Neural-network predictions:

With ML-r2SCAN, quasi-harmonic to first order, we obtain for MnPt7Ge2 in I4/mmm a mean linear thermal expansion at 300 K by r2SCAN of 9.6 10⁻⁶/K.
Calculations on Dy2ZnSi3Sb6Se20 in Pmmm with ML-r2SCAN+rVV10, quasi-harmonic to first order yield a mean linear thermal expansion at 300 K by r2SCAN of 13.6 10⁻⁶/K.
With ML-r²SCAN, we obtain for TaCo7 in P-6m2 a mean linear thermal expansion at 300 K of 12.0 ppm/K.
With ML-r2SCAN+rVV10, we obtain for Cd7Sn6Ge7As19 in Pm a mean linear thermal expansion at 300 K of 6.7 ppm/K.
Calculations on MoCu3 in P-6m2 with ML-r²SCAN yield a mean linear thermal expansion at 300 K of 12.8 ppm/K.
Calculations on V3C in C2221 with ML-r2SCAN, quasi-harmonic to first order yield a mean linear thermal expansion at 300 K by r2SCAN of 5.4 10⁻⁶/K.
With ML-r2SCAN, quasi-harmonic to first order, we obtain for Ag3PO4 in P-43n a mean linear thermal expansion at 300 K by r2SCAN of 12.5 10⁻⁶/K.
With ML-r2SCAN+U, we obtain for Fe2O(AsO4) in P21/c a mean linear thermal expansion at 300 K of 7.1 ppm/K.
With ML-r²SCAN, we obtain for LiGaTe2 in I-42d a mean linear thermal expansion at 300 K of 11.4 ppm/K.
Calculations on Al7Ge7Os3Ru3 in Im-3m with ML-r²SCAN yield a mean linear thermal expansion at 300 K of 8.5 ppm/K.
Calculations on ordered Y2Mg0.75Zn0.25Te4 in Fd-3m with ML-r2SCAN, quasi-harmonic to first order yield a mean linear thermal expansion at 300 K by r2SCAN of 8.2 10⁻⁶/K.
Calculations on Ac3Au3As4 in I-43d with ML-r2SCAN, quasi-harmonic to first order yield a mean linear thermal expansion at 300 K by r2SCAN of 16.4 10⁻⁶/K.